Learned estimates of DFT results for possibly hypothetical materials.

ML-r2SCAN+rVV10 gives C4H3BrClN3 in P21/c a hole mass of 5.6 m₀.

ML-r²SCAN gives C7H10N6O8S in P-1 a hole mass of 11.5 m₀.

ML-r²SCAN predicts that CaGaO4In in Pccn has a hole mass of 3.12 m₀.

ML-r²SCAN predicts that Rh4LiNa3F16 in C2/c has a hole mass of 15.4 m₀.